A fitted model's guesses for materials that may not exist.

* Tm₂O₂(CN₂) (P6₃/mmc, No. 194), (0001) face: ML-r2SCAN surface energy 0.99 J/m²
* NbCoMo (P3m1), (11-21) surface: ML-r2SCAN surface energy 2.77 J/m²
* CsKCuO2 (I4/mcm), (101) surface: ML-r2SCAN surface energy 0.29 J/m²
* HoRuSb₂(0 0 1) (P4/nmm, No. 129): ML-r2SCAN surface energy 0.68 J/m²